{"formula": "SnGeO4", "sg": "#141", "case": "interstitial Sn (Sn_i)", "xc": "ML-r²SCAN with HSE06 band edges", "remark": "further charges may be stable", "trap depth E_c − E_t (+/0) [eV]": 0.06}
{"formula": "RhSbTe", "sg": "P21/c", "xc": "ML-r2SCAN", "elastic stiffness C11 [GPa]": 203}